Machine-learning estimates, not calculations

Within ML-r²SCAN+rVV10, NiSb(10-10) (P6_3/mmc) on top of Th(100) (Fm-3m) is found to have an ideal work of separation of 2.3 J m-2.
Within ML-r²SCAN+rVV10, Ti2GaN(0001) (P6_3/mmc) on top of Be(0001) (P6_3/mmc) is found to have an ideal work of separation of 4.56 J m-2.
Within ML-r²SCAN+rVV10, Pmmn Cu3Al(001) on P4bm Ba2TiSi2O8(100) (remark: this method failed a lab check: work of separation) is found to have an ideal work of separation of 1.05 J m-2.
MnPt(001) (P4/mmm) on top of CuAlO2(10-10) (P6_3/mmc) was studied in ML-r²SCAN+rVV10 (remark: this method failed a lab check: work of separation), where its ideal work of separation equals 1.86 J m-2.
MoS2(0001) (P6_3/mmc) on top of LaAlO3(10-14) (R-3c) was studied in ML-r²SCAN+rVV10, where its ideal work of separation equals 0.39 J m-2.
ZnO(11-20) (P6_3mc) on top of CaZn2P2(10-11) (P-3m1) was studied in ML-r²SCAN+rVV10, where its ideal work of separation equals 1.25 J m-2.
Ti(0001) (P6_3/mmc) on top of TiO2(101) (P4_2/mnm) was studied in ML-r²SCAN+rVV10 (remark: this method failed a lab check: work of separation), where its ideal work of separation equals 3.77 J m-2.
Within ML-r²SCAN+rVV10, NiS(11-20) (R3m) on top of W(111) (Im-3m) is found to have an ideal work of separation of 3.5 J m-2.
R-3m BaSiF6(11-20) on P-3m1 La2O2S(0001) was studied in ML-r²SCAN+rVV10, where its ideal work of separation equals 0.52 J m-2.
Within ML-r²SCAN+rVV10, P-3m1 Ge2Sb2Te5(0001) on R-3m KNdS2(0001) is found to have an ideal work of separation of 0.27 J m-2.
NaYS2(0001) (R-3m) on top of SrZn2P2(0001) (P-3m1) was studied in ML-r²SCAN+rVV10, where its ideal work of separation equals 0.75 J m-2.
Ag(111) (Fm-3m) on top of LaRu2(111) (Fd-3m) was studied in ML-r²SCAN+rVV10, where its ideal work of separation equals 1.96 J m-2.
Within ML-r²SCAN+rVV10, Cu3Ge(100) (Pmmn) on top of ZrW2(110) (Fd-3m) is found to have an ideal work of separation of 4.1 J m-2.
Ir2P(110) (Fm-3m) on top of ZrMo2(110) (Fd-3m) was studied in ML-r²SCAN+rVV10, where its ideal work of separation equals 5.31 J m-2.
Within ML-r²SCAN+rVV10, La(001)/B-terminated aluminium diboride-structured YB2(0001) (remark: this method has passed no lab check, and failed one on pairs that react) is found to have an ideal work of separation of 4.46 J m-2.
Li3NbO4(100) (I-43m) on top of Pb2ZrTiO6(110) (I4mm) [perovskite (100)] was studied in ML-r²SCAN+rVV10, where its ideal work of separation equals 1.79 J m-2.